Machine-learning estimates for possibly hypothetical materials (not simulated directly).

| formula | space group | functional | reflectance (650 nm) [%] |
|---|---|---|---|
| AlO | Fm-3m, cubic | ML-r2SCAN | 76.0 |
| LaMg6BeCuAg15 | R-3m | ML-r2SCAN | 81.5 |
| Ru₂Fe₃InO₄ | P2₁/m, monoclinic | ML-r2SCAN | 45.3 |
| Sc6Pd5Ca | Immm | ML-r2SCAN | 57.8 |
| La3Cu7As4 | C2/m | ML-r2SCAN | 48.2 |
| RuCo₄Zr₃ | R-3m, rhombohedral | ML-r2SCAN | 51.4 |
| Bi₂Ni₂Mg | Pmmn, orthorhombic | ML-r2SCAN | 53.6 |
| CaAg₄Sb | Pm, monoclinic | ML-r2SCAN | 56.9 |
| WNbAl | Fmm2, orthorhombic | ML-r2SCAN | 55.3 |
| W4AlC2Ta | P-6m2 | ML-r2SCAN | 56.4 |
| Rh₂Zr₂Si | C2/c, monoclinic | ML-r2SCAN | 56.2 |
| Cu₈BaAs₄ | I4/m, tetragonal | ML-r2SCAN | 42.9 |